# Values estimated by a neural network for possibly hypothetical materials (not simulated directly)

[ML-DFT-r2SCAN] orthorhombic RhPtMg2 [Pmc21, no. 26]: predicted bandgap energy = 0.00 eV
[ML-r2SCAN+U] tetragonal CsW4O8 [I4/m, no. 87]: compression modulus = 150 GPa
[ML-DFT-r2SCAN] cubic TiPt6Al [Fm-3m, no. 225], Ti_Al + Al_Ti antisite pair, charge: 0: energy cost of swapping two nearby atoms = 0.14 eV
[ML-r2SCAN with HSE06's shift] a-Ti0.62B0.38O0.724N0.724 (remark: a learned potential made the glass; this method failed a lab check): predicted optical gap E_opt from Tauc extrapolation = 3.07 eV